Approximate values from a learned model.

## CsKRbYSb2 (P21)
ML-r2SCAN+rVV10 shifted to the HSE06 gap results
lowest photon energy with direct absorption coefficient α_dir ≥ 1 μm⁻¹: 2.1 eV

## Be2NF (Pm)
ML-r2SCAN shifted to the HSE06 gap results
lowest photon energy with direct absorption coefficient α_dir ≥ 1 μm⁻¹: 6.3 eV

## Ag3Zr3O9(AsO4) (P-1)
ML-r2SCAN shifted to the HSE06 gap results
lowest photon energy with direct absorption coefficient α_dir ≥ 1 μm⁻¹: 2.8 eV

## K5VO4 (P-1)
ML-r2SCAN+U shifted to the HSE06 gap results
lowest photon energy with direct absorption coefficient α_dir ≥ 1 μm⁻¹: 2.8 eV

## Hg8H9I3O2Te (P21/c)
ML-r2SCAN+rVV10 shifted to the HSE06 gap results
lowest photon energy with direct absorption coefficient α_dir ≥ 1 μm⁻¹: 2.1 eV

## Tl2MgI4 (P21)
ML-r2SCAN+rVV10 shifted to the HSE06 gap results
lowest photon energy with direct absorption coefficient α_dir ≥ 1 μm⁻¹: 3.9 eV

## Ca2CdSbAs5 (Cm)
ML-r2SCAN+rVV10 shifted to the HSE06 gap results
lowest photon energy with direct absorption coefficient α_dir ≥ 1 μm⁻¹: 1.1 eV

## Na8GeSb4 (Fd-3m)
ML-r2SCAN+rVV10 shifted to the HSE06 gap results
lowest photon energy with direct absorption coefficient α_dir ≥ 1 μm⁻¹: 1.0 eV

## Mg3Zr5Cd2O15 (P-1)
ML-r2SCAN shifted to the HSE06 gap results
lowest photon energy with direct absorption coefficient α_dir ≥ 1 μm⁻¹: 5.3 eV

## CaLa2SnO6 (R3)
ML-r2SCAN shifted to the HSE06 gap results
lowest photon energy with direct absorption coefficient α_dir ≥ 1 μm⁻¹: 5.9 eV

## Ga19H20IAtO3 (P1)
ML-r2SCAN+rVV10 shifted to the HSE06 gap results
lowest photon energy with direct absorption coefficient α_dir ≥ 1 μm⁻¹: 1.8 eV

## K2ThTe3 (P1)
ML-r2SCAN+rVV10 shifted to the HSE06 gap results
lowest photon energy with direct absorption coefficient α_dir ≥ 1 μm⁻¹: 2.6 eV

## RbGdBeF6 (P21/m)
ML-r2SCAN shifted to the HSE06 gap results
lowest photon energy with direct absorption coefficient α_dir ≥ 1 μm⁻¹: 9.4 eV

## FeVSi2O6 (P21)
ML-r2SCAN+U shifted to the HSE06 gap results
lowest photon energy with direct absorption coefficient α_dir ≥ 1 μm⁻¹: 3.0 eV

## Cs7Cd3Br13 (I4/mcm)
ML-r2SCAN+rVV10 shifted to the HSE06 gap results
lowest photon energy with direct absorption coefficient α_dir ≥ 1 μm⁻¹: 4.4 eV

## (OF2)(PF5) (P21)
ML-r2SCAN+rVV10 shifted to the HSE06 gap results
lowest photon energy with direct absorption coefficient α_dir ≥ 1 μm⁻¹: 6.4 eV